Surrogate-model predictions

monoclinic ZrO₂ (space group P2₁/c), defect pair of interstitial Cl and a Na atom occupying a Zr lattice site
functional: surrogate HSE06 hybrid DFT
remark: shallow levels aren't counted
(0/−2) level relative to the valence band maximum: 1.58 eV

wurtzite AlN, defect pair of a C atom occupying a N lattice site and an Al-on-N antisite defect
functional: ML-estimated HSE06 hybrid DFT
remark: shallow levels aren't counted
(−1/−2) level relative to the valence band maximum: 4.94 eV

β-Ga₂O₃, defect pair of interstitial H and a B atom occupying a Ga lattice site
functional: ML-HSE06 hybrid DFT
binding energy of the complex for B_Ga⁰ + Hᵢ⁺¹ -> (B_Ga-Hᵢ)⁺¹ (energy released on pairing): 0.57 eV

bixbyite In₂O₃, defect pair of a Zr atom occupying an In lattice site and a Li atom occupying an In lattice site
functional: estimated HSE06 hybrid DFT
binding energy of the complex for Li_In⁻² + Zr_In⁺¹ -> (Li_In-Zr_In)⁻¹ (energy released on pairing): 1.04 eV